Calculated results with some random noise added

Formula	Space group	Case	Theory	Remark	Result
monoclinic HfO2	-	La–Mg defect pair (La_Hf–Mg_Hf)	approximate HSE	the host may rearrange around La_Hf–Mg_Hf(+2); the host may rearrange around La_Hf–Mg_Hf(0)	trap depth E_c − E_t (2+/0) 5.91 eV
Sc2O3	Ia-3	In migration by the interstitial mechanism, bixbyite, charge +1	approximate r²SCAN	-	energy barrier for three-dimensional migration 1.3 eV
hafnon (HfO4Si)	-	B–B defect pair (B_Si–B_Si)	approximate HSE	the host may rearrange around B_Si–B_Si(+1); a lower state of B_Si–B_Si(+1) may be missing	trap level E_t − E_v (+/2-) 2.14 eV
m-O2Zr	-	Ti–vacancy defect pair (Ti_Zr–V_O)	approximate HSE	-	pair binding energy (energy released on pairing) for neutral pair from neutral constituents 0.76 eV
Y3Al5O12	Ia-3d	Ge migration by the interstitial mechanism, garnet, charge +2	approximate HSE	-	migration barrier E_m in the [1 1 -1] direction 0.71 eV
zircon-type O4SiZr	-	P–vacancy defect pair (P_Si–V_Si)	approximate HSE	the host may rearrange around P_Si–v_Si(+2); P_Si–v_Si(+1) can rearrange into a lower defect; the host may rearrange around P_Si–v_Si(+1); P_Si–v_Si can rearrange into a lower defect; a lower state of P_Si–v_Si(+2) may be missing	trap level E_t − E_v (2+/+) 1.94 eV
cubic O3Y2	Ia-3, No. 206	vacancy–H defect pair (V_O–H_i)	approximate HSE	-	trap level E_t − E_v (-/2-) 5.87 eV
rhombohedral AlLaO3	R-3c, No. 167	migration of the Ag interstitial, charge state +1	approximate r²SCAN	-	energy barrier for three-dimensional migration 1.05 eV
2H-AlN	-	S–N defect pair (S_N–N_i)	approximate HSE	S_N–N_i(+4) has rearranged away from the named sites; S_N–N_i(+4) may not be converged; the host may rearrange around S_N–N_i(+2)	trap level E_t − E_v (4+/2+) -0.09 eV
zincblende SeZn	-	Al–vacancy defect pair (Al_Zn–V_Zn)	approximate HSE	-	trap level E_t − E_v (0/-) -0.1 eV
InP	F-43m	B migration by the interstitial mechanism, zinc-blende, charge +1	approximate HSE	-	energy barrier for three-dimensional migration 0.66 eV
zincblende CdTe	F-43m, No. 216	migration of the Zr interstitial, charge state +4	approximate HSE	-	energy barrier for three-dimensional migration 1.96 eV
β-Ga2O3	C2/m	C on O's site next to interstitial Li	approximate HSE	C_O–Li_i(+5) may not be converged; the host may rearrange around C_O–Li_i(+4); the host may rearrange around C_O–Li_i(+5)	trap level E_t − E_v (5+/4+) 1.68 eV
BN	P63/mmc	As migration by the interstitial mechanism, hexagonal, charge +1, unpaired electrons: 2	approximate r²SCAN	-	migration energy in the (0 0 1) plane 0.1 eV
BeO	P63mc	La migration by the interstitial mechanism, wurtzite, charge +3	approximate r²SCAN	-	energy barrier for three-dimensional migration 3.09 eV
4H-CSi	-	Mg–Ti defect pair (Mg_Si–Ti_Si)	approximate HSE	-	trap level E_t − E_v (+/0) 0.19 eV
zincblende AlAs	F-43m, No. 216	P–vacancy pair moving on the As sublattice, charge state +1	approximate HSE	The lowest form's or the saddle's largest moves, in the smaller cell and then in HSE06, add up to over 0.8 Å, so HSE06's value is less sure	energy barrier for three-dimensional migration 2.69 eV
wurtzite GaN	P63mc	C on N's site next to Ca on Ga's site	approximate HSE	-	trap level E_t − E_v (-/2-) 2.79 eV
hexagonal La2O3	-	Sr–Sr defect pair (Sr_La–Sr_La)	approximate HSE	the host may rearrange around Sr_La–Sr_La(+1); a lower state of Sr_La–Sr_La(+1) may be missing; the host may rearrange around Sr_La–Sr_La(0)	trap level E_t − E_v (+/0) 0.66 eV
HfO4Zr	Pc, No. 7	F–O defect pair (F_O–O_i), ordered alloy phase	approximate HSE	the host may rearrange around F_O–O_i(+2)	pair binding energy (energy released on pairing) for (F_O-O_i)^{2+} from F_O^{+} + O_i^{+} -0.06 eV
2H-Se2W	-	O–H defect pair (O_Se–H_i)	approximate HSE	-	pair binding energy (energy released on pairing) for (O_Se-H_i)^{+} from O_Se^{0} + H_i^{+} 0.55 eV
Si2N2O	Cmc21	Pd migration by the interstitial mechanism, orthorhombic, charge +1, unpaired electrons: 1	approximate r²SCAN	-	migration barrier E_m in the [0 0 1] direction 0.84 eV
diamond-cubic Ge	Fd-3m	Si on Ge's site next to a vacancy of Ge	approximate HSE	-	trap level E_t − E_v (2-/3-) 0.59 eV
α-quartz O2Si	P3221, No. 154	migration of the Ga interstitial, charge state +3	approximate HSE	-	migration barrier E_m in the [0 0 1] direction 0.04 eV
2H-MoS2	P63/mmc	P on S's site next to Re on Mo's site	approximate HSE	the donor level of Re_Mo is probably too deep	pair binding energy (energy released on pairing) for Fermi energy at the valence band edge 0.54 eV
zincblende AsGa	F-43m, No. 216	C–C defect pair (C_As–C_As)	approximate HSE	-	pair binding energy (energy released on pairing) for Fermi energy at mid-gap -0.51 eV
YF3	Pnma	P migration by the interstitial mechanism, orthorhombic, charge -1	approximate r²SCAN	-	migration barrier E_m in the [0 1 0] direction 1.22 eV
corundum (Al2O3)	-	Si–Si defect pair (Si_Al–Si_Al)	approximate HSE	-	pair binding energy (energy released on pairing) for Fermi energy at the valence band edge -0.5 eV
tungstenite (S2W)	P63/mmc, No. 194	Cl–H defect pair (Cl_S–H_i)	approximate HSE	-	pair binding energy (energy released on pairing) for (Cl_S-H_i)^{2+} from Cl_S^{+} + H_i^{+} -0.12 eV
zinc-blende GaSb	F-43m	Si on Sb's site next to a vacancy of Ga	approximate HSE	Si_Sb–v_Ga can rearrange into a lower defect	pair binding energy (energy released on pairing) for (Si_Sb-V_Ga)^{-} from Si_Sb^{-} + V_Ga^{-} + h⁺ -0.01 eV
diamond cubic Si	Fd-3m, No. 227	Pt–Zn defect pair (Pt_Si–Zn_Si)	approximate HSE	-	trap level E_t − E_v (0/-) 0.36 eV
cubic AsB	-	As–Be defect pair (As_B–Be_B)	approximate HSE	-	pair binding energy (energy released on pairing) for (As_B-Be_B)^{0} from As_B^{+} + Be_B^{-} 0.2 eV